Learned estimates of DFT results for known or invented materials

According to ML-r2SCAN+rVV10 with HSE06 band edges, R-3m Sr3V2O8(0001) on Fd-3m Si(100) has a valence band discontinuity ΔEv (positive if higher in Sr3V2O8) of -3.5 eV.
At the ML model of a dielectric-dependent hybrid + SOC level, the NaNbO3/Sr0.5Pb0.5HfO3 interface, coherently strained to (001)-oriented SrGeO3 (remark: this method failed a lab check) shows a valence band discontinuity ΔEv (positive if higher in NaNbO3) of -1.2 eV.
At the ML-r²SCAN level, CrScLuNaSe4 in C2 shows a B0 of 58 GPa.
According to ML-PBEsol+U, WOsBa2O6 in P2_1/c has a static dielectric constant of 27.
According to ML-r2SCAN+D4, ordered Ba0.75Sr0.25 in Immm has a shear modulus of 6 GPa.
At the ML-HSE06 level, the In_Se defect in In2BaSe4 in Fddd (remark: further charges may be stable) shows an acceptor level (0/-1) above Ev of 2.2 eV.
According to ML-r2SCAN and HSE06, CaLaBeRuO6 in P-1 has a high-frequency dielectric constant of 5.4.
According to ML-r2SCAN+rVV10 with HSE06 band edges, IrP3(110) grown on HfGeTe4(010) has a valence band discontinuity ΔEv (positive if higher in IrP3) of 0.6 eV.
At the ML-r2SCAN+D3 level, non-crystalline Sc13As11Se76 (at.%) (remark: a learned potential made the glass) shows a formation energy per atom (ΔEf) of -0.3 eV per atom.
At the ML-r2SCAN+rVV10 level, RbCaGa3Ge5O16 in P-1 shows a shear modulus of 32 GPa.
According to ML-RPBE, Nb2YGeSi4(0 1 0) in Amm2 has a RPBE Ead(NH2) of -0.6 eV.
According to ML-r²SCAN, the amorphous SiO2/Pt3Sc interface (remark: a learned potential made the glass; this method failed a lab check) has an EWF of 4.4 eV.
According to ML-r²SCAN, the (01-12) surface of HfNbNi2 in R-3m has a work function of 4.1 eV.
At the ML-r²SCAN level, Cu3Er2TlS5(1 1 0) in Cmcm (remark: 4f levels left out) shows an ionization potential of 4.7 eV.
According to ML-r2SCAN+rVV10, SnCaS2 in R-3m has a mh of 0.4 m₀.
At the ML-r²SCAN level, the amorphous HfO2/Hf3Pb interface, with 7 interfacial O atoms per nm² (remark: a learned potential made the glass) shows an unrelaxed work of separation of 3.4 J m⁻².